According to ML-r2SCAN meta-GGA, YZn3Ni8Pd2 [P21/m] has an electronic density of states at the Fermi level N(E_F) of 0.73 per eV per atom. According to ML-r2SCAN meta-GGA, MgRuTiGa [Pmmm] has an electronic density of states at the Fermi level N(E_F) of 0.458 per eV per atom.